| formula | space group | system | method | remark | result |
|---|---|---|---|---|---|
| KTaO3/LaScO3, pseudomorphic on AgTaO3(001) | - | - | an ML model of a dielectric-dependent hybrid with spin–orbit coupling | this method failed a lab check | valence band offset ΔEv (positive if lower in LaScO3) -0.25 eV |
| Ba2Cl2Mn4NiO10 | P-1, #2 | - | ML-r2SCAN+U and HSE06 | - | static dielectric constant 11.3 |
| SSc2Te2 | Fdd2, #43 | neutral Te-site vacancy (V_Te), under tellurium-rich conditions | ML-r2SCAN meta-GGA | - | formation energy 2.78 eV |
| MgN2Ti | I-42d, #122 | - | ML-r2SCAN meta-GGA | - | formation enthalpy -1.44 eV per atom |
| BaGeS3 | P2_1/c, #14 | - | ML-r2SCAN+rVV10 | - | predicted VBM–CBM gap 2.65 eV |
| CaF9Ni2Rb3(0001) surface | P-3m1, #164 | - | ML-r2SCAN meta-GGA | - | ionisation energy 5.30 eV |
| O10RuSr6Ta(110) surface | P2_13, #198 | - | ML-r2SCAN meta-GGA | - | surface energy 0.95 J m⁻² |
| Al4PdRuTi2 | R-3m, #166 | - | ML-r2SCAN meta-GGA | - | plasma frequency ωp 2.72 eV |